Surrogate-model predictions

Q: What does ML-predicted HSE06 give for a nearest-neighbor pair of substitutional strontium on the indium sublattice and silicon in place of one oxygen atom in bixbyite In2O3?
A: The binding energy for Si_O(+4) + Sr_In(-1) → Si_O–Sr_In(+3) is 2.14 eV.

Task: estimate the ML-HSE06 result for a complex of Cl occupying one O site and a single Re atom replacing Ti at nearest-neighbour separation in rutile TiO2.
Answer: binding energy of the +3 complex -0.19 eV

Task: estimate the ML-HSE06 result for Sn on B's site next to W on B's site in cubic BN.
Answer: neutral complex dissociation energy 1.75 eV

Q: What does surrogate HSE06 give for Cl on O's site next to Ge on Al's site in α-Al2O3?
A: The pair binding energy for a Fermi level at the conduction band's bottom is 1.54 eV.

Q: What does ML-predicted HSE06 give for an empty Mg lattice site and one C atom in place of a host O atom on neighbouring sites in rock-salt MgO?
A: The binding energy (attraction positive) for C_O(+3) + v_Mg(-2) → C_O–v_Mg(+1) is 4.67 eV.

Q: What does ML-estimated HSE06 give for I on O's site next to Sr on La's site in A-type La2O3?
A: The binding energy with pair and constituents neutral is 4.86 eV.

Task: estimate the ML-estimated r2SCAN result for substitutional Na on the Ge sublattice diffusing with a Ge vacancy in charge state +1 in Ge (space group Fd-3m) (diamond-cubic).
Answer: migration energy 1.61 eV

Task: estimate the surrogate HSE06 result for the Ag-on-Si substitution next to an extra Mn atom between lattice sites in silicon (remark: shallow levels aren't counted).
Answer: +1/0 level relative to the VBM 0.33 eV

Task: estimate the ML-predicted HSE06 result for Sn on B's site next to interstitial Cl in cubic BAs.
Answer: binding energy (positive if they attract) (Fermi level at the valence band's top) -0.34 eV

Q: What does estimated HSE06 give for P substituting for N directly beside Ti substituting for Ga in wurtzite GaN?
A: The association energy for P_N(0) + Ti_Ga(+1) → P_N–Ti_Ga(+1) is 0.08 eV.

Task: estimate the ML-predicted HSE06 result for Co migration by the interstitial mechanism in ZrO2 (space group P42/nmc) (tetragonal, charge +3).
Answer: migration barrier 2.35 eV

Q: What does ML-HSE06 give for interstitially diffusing Fe in charge state +4 in rutile SnO2?
A: The migration energy is 1.12 eV.

Task: estimate the estimated r2SCAN result for interstitially diffusing Co in charge state +1 in HfO2 (monoclinic).
Answer: energy barrier for diffusion (excluding formation) 3.01 eV

Q: What does ML-estimated HSE06 give for C at an Y site next to a Mg atom occupying an Y site in bixbyite Y2O3?
A: The binding energy (positive if they attract) (C_Y(+1) + Mg_Y(+1) → C_Y–Mg_Y(+2)) is 1.31 eV.

Task: estimate the ML-HSE06 result for substitutional Ge on the Si site directly beside the C monovacancy in 3C-SiC (space group F-43m).
Answer: complex binding energy for total charge +1 0.48 eV

Q: What does ML-estimated HSE06 give for Si occupying one C site and the Li_i defect on neighbouring sites in cubic diamond (C) (remark: shallow levels aren't counted)?
A: The 0/-1 ionization level above the VBM is 4.41 eV.

Task: estimate the ML-estimated HSE06 result for a complex of zirconium replacing a gallium atom and a N_i interstitial in β-Ga2O3 (remark: shallow levels aren't counted).
Answer: transition level above valence band (+1/0) 2.03 eV

Q: What does ML-estimated HSE06 give for the interstitial H atom, q = -1 in InGaAs2 (ordered zinc-blende)?
A: The migration enthalpy is 0.75 eV.

Q: What does estimated HSE06 give for a complex of hafnium substituting for gallium and a gallium vacancy in zinc-blende GaSb (remark: shallow levels aren't counted)?
A: The transition level above valence band (0/-1) is 0.1 eV.

Task: estimate the estimated r2SCAN result for La on interstitial sites, q = +1 in β-Si3N4.
Answer: kinetic barrier to long-range diffusion 0.33 eV

Task: estimate the ML-estimated HSE06 result for a complex of Ca at a La site and Zr at a La site in rhombohedral LaAlO3 (space group R-3c).
Answer: binding energy in the neutral charge state 4.72 eV

Task: estimate the surrogate HSE06 result for the first-neighbour pair formed by In occupying one W site and a single Mo atom replacing W in bulk 2H-WS2.
Answer: pair binding energy (In_W(-1) + Mo_W(0) → In_W–Mo_W(-1)) -0.15 eV

Task: estimate the estimated r2SCAN result for P migration by the interstitial mechanism in MoS2 (space group P63/mmc) (bulk 2H, charge +1).
Answer: migration energy 0.94 eV

Task: estimate the estimated HSE06 result for Be on Zr's site next to Mg on Zr's site in ZrSiO4 (space group I41/amd).
Answer: binding energy (positive if they attract) (Be_Zr(-2) + Mg_Zr(-2) → Be_Zr–Mg_Zr(-4)) -1.04 eV